Formula & Symmetry & System & Method & Remark & Result \\
\hline
SrZn2Si6N8O4 & Pmna & interstitial Zn & ML-r2SCAN with HSE06 band edges & further charges may be stable & E(+/0) - E_VBM 3.18 eV \\
CrLiCl4 & P21/c, No. 14 & - & ML-r2SCAN+U & - & effective mass of electrons 4.3 m0 \\
Fr2ZrAsPO8 & Cc & - & ML-r²SCAN & - & effective mass of electrons 1.25 m0 \\
InP/InSb0.125As0.875 (substrate: In0.125Al0.875Sb(001)) & - & - & ML-HSE06 with spin–orbit coupling & this method failed a lab check & band offset VBM(first layer) − VBM(second layer) -0.29 eV \\